ML estimates for known or invented materials (not calculations).

With ML-HSE06+SOC, we obtain for GaAs0.125P0.875/Al0.375Ga0.625As on GaAs(001) (remark: this method failed a lab check) a valence band offset Ev(GaAs0.125P0.875) − Ev(Al0.375Ga0.625As) of -0.02 eV. With ML-HSE06+SOC, we obtain for In0.8125Ga0.1875As0.375P0.625/ZnSTe (75% Te), strained to GaAs (001) (remark: this method failed a lab check) a valence band offset Ev(In0.8125Ga0.1875As0.375P0.625) − Ev(ZnS0.25Te0.75) of -0.15 eV. Calculations on InGaP (18.75% In)/AlGaAs (37.5% Al), strained to GaSb (001) with ML-HSE06+SOC (remark: this method failed a lab check) yield a valence band offset Ev(In0.1875Ga0.8125P) − Ev(Al0.375Ga0.625As) of -0.05 eV. Calculations on In0.0625Al0.9375As0.5625P0.4375/InAlAs (31.25% In), strained to GaAs (110) with ML-HSE06+SOC (remark: this method failed a lab check) yield a valence band offset Ev(In0.0625Al0.9375As0.5625P0.4375) − Ev(In0.3125Al0.6875As) of -0.48 eV.